Output of a DFT surrogate for real and hypothetical materials (not simulated directly)

ordered Mg0.375Cd0.125Hg0.5Se (Pnma, No. 62) by ML-HSE06 → estimated energy gap 1.5 eV